Rough figures, taken from calculations and perturbed at random.

According to approximate r2SCAN, the partitioning energy (bulk Si minus bulk Si0.75Ge0.25) for the Si-on-Si0.75Ge0.25(001) heterojunction with Bi incorporated on an interfacial Ge or Si lattice site (impurity sheet density 1.66×10¹⁴ cm⁻²) (remark: the alloy is an ordered stand-in) equals about -0.11 eV.
In the approximate r2SCAN description of Mg incorporated on Al or Ga sites at the Al0.25Ga0.75N/GaN(0001) heterojunction interface (impurity sheet density 2.85×10¹⁴ cm⁻²), the energy change on moving the impurity from the interior of GaN to the interior of Al0.25Ga0.75N is 0.0 eV.
Based on approximate r2SCAN, the transfer energy from bulk Si to bulk Ge for Cu_i at the Ge/Si(110) heterointerface (impurity sheet density 1.59×10¹⁴ cm⁻²) (remark: another sort of site lies lower) is estimated at about 0.50 eV.
For Cl (interstitial) at the boundary between the Si0.75Ge0.25 layer and the underlying Si(001) (impurity sheet density 1.69×10¹⁴ cm⁻²) (remark: the alloy is an ordered stand-in), the partition energy ΔE_part (Si0.75Ge0.25 − Si) at the approximate r2SCAN level of theory is about -0.12 eV.
